Machine-learning estimates for materials that may not exist:

compound & symmetry & theory & bulk over shear modulus \\
\hline
Na3Y8In6Sn5Bi4 & R3m & ML-r²SCAN & 1.63 \\
BaO$_{8}$RaS$_{2}$ & Pnma & ML-r²SCAN & 2.25 \\
AgHfSe$_{4}$Y & Imma & ML-r2SCAN+rVV10 & 3.12 \\
Sr5Ga5Sn & P-6m2 & ML-r²SCAN & 1.63 \\
C$_{7}$H$_{4}$Ru$_{2}$BrF & P$\bar{1}$ & ML-r2SCAN+rVV10 & 2.05 \\
Al$_{24}$Hf$_{3}$Pd$_{2}$Zr$_{19}$ & P1 & ML-r²SCAN & 1.64 \\
AlY$_{12}$Zn$_{6}$ & Im$\bar{3}$ & ML-r²SCAN & 1.73 \\
La$_{2}$Ni$_{6}$Pt$_{2}$Ru$_{3}$Ti$_{5}$ & Fm$\bar{3}$m & ML-r²SCAN & 3.05 \\
Cl$_{7}$CsTi$_{2}$ & P2/c & ML-r2SCAN+U+rVV10 & 1.71 \\
Ag$_{2}$Br$_{3}$GeY$_{6}$ & R$\bar{3}$m & ML-r²SCAN & 2.08 \\
AlGa$_{2}$LaPd & P$\bar{1}$ & ML-r²SCAN & 2.05 \\
Ba$_{3}$Ni$_{2}$Zn$_{4}$ & C2/m & ML-r²SCAN & 3.37 \\
ClInTe & P2$_{1}$/c & ML-r2SCAN+rVV10 & 1.99 \\
LiO$_{12}$P$_{4}$Yb & C2/c & ML-r²SCAN & 1.62 \\
CeHf$_{7}$S$_{16}$ & P1 & ML-r²SCAN & 1.82 \\
Ba$_{3}$Fe$_{4}$Nb & I4/mmm & ML-r²SCAN & 2.26 \\
Ca$_{2}$O$_{4}$W & Pbca & ML-r2SCAN+U & 2.64 \\
PPdTa$_{4}$ & P4/mcc & ML-r²SCAN & 2.28 \\
CrInO$_{6}$W & P$\bar{3}$1c & ML-r2SCAN+U & 2.14 \\
Pt$_{6}$Si$_{5}$Zr & Cmmm & ML-r²SCAN & 3.45 \\
BRh$_{2}$V & P4/mmm & ML-r²SCAN & 1.98 \\
In$_{2}$S$_{5}$Sn & Cm & ML-r2SCAN+rVV10 & 1.96 \\
Cr$_{3}$InRu$_{3}$ & I4$_{1}$/acd & ML-r²SCAN & 1.95 \\
Te$_{36}$Zr$_{19}$ & P$\bar{3}$m1 & ML-r²SCAN & 1.39 \\
Ni$_{6}$ScZn$_{6}$ & Immm & ML-r²SCAN & 2.47 \\
AsP$_{2}$Sb$_{2}$Y$_{5}$ & I4/mmm & ML-r²SCAN & 1.50 \\
Al$_{7}$Au$_{6}$Ga$_{5}$La$_{12}$Zn$_{2}$ & Cmm2 & ML-r²SCAN & 2.25 \\
CaMn8Se16 & P-3m1 & ML-r2SCAN+rVV10 & 1.85 \\
AlBaPd$_{2}$ & Pnma & ML-r²SCAN & 2.78 \\
O$_{3}$P$_{4}$S$_{9}$Ta$_{2}$ & C2/m & ML-r2SCAN+rVV10 & 1.78 \\
Al$_{2}$Au$_{3}$Ni & Cmmm & ML-r²SCAN & 4.61 \\
BaO$_{5}$Sr$_{2}$Zr & Immm & ML-r²SCAN & 1.94 \\